Machine-learning estimates, not calculations

F-43m ErAuSn(110) on Pbam Ca2SnO4(101) was studied in ML-predicted r2SCAN+rVV10, where its W_sep equals 1.73 J m-2.
Within ML-predicted r2SCAN+rVV10, fluorite-type PtIn₂(111) grown on tetragonal La₂O₂Te(103) (remark: this method failed a lab check: work of separation) is found to have a W_sep of 0.86 J m-2.
R-3m Bi(0001) on Cmcm Hf3AlN(001) was studied in ML-predicted r2SCAN+rVV10, where its W_sep equals 1.4 J m-2.
Within ML-predicted r2SCAN+rVV10, cubic ZrC(100) grown on trigonal CaCd₂As₂(101̄1) (remark: this method failed a lab check: work of separation) is found to have a W_sep of 0.85 J m-2.
Within ML-predicted r2SCAN+rVV10, hexagonal MoC(101̄1) grown on orthorhombic Na₂PtO₂(011) (remark: this method failed a lab check: work of separation) is found to have a W_sep of 0.8 J m-2.
orthorhombic PtSi(100) grown on hexagonal Zn(0001) was studied in ML-predicted r2SCAN+rVV10, where its W_sep equals 1.97 J m-2.
Within ML-predicted r2SCAN+rVV10, I4/mmm NbGa3(112) on Fm-3m Pb(111) is found to have a W_sep of 1.47 J m-2.
P4/nmm CuMnAs(001) on I4/mmm TiGa3(101) was studied in ML-predicted r2SCAN+rVV10, where its W_sep equals 3.09 J m-2.